{"formula": "Sc2FeAl4S2", "sg": "I4/mmm", "xc": "ML-DFT (r2SCAN)", "rigidity modulus [GPa]": 60}
{"formula": "glassy As40Bi26Zr34", "xc": "ML-r2SCAN+rVV10", "remark": "a learned potential made the glass", "formation energy per atom (E_form) [eV per atom]": -0.5}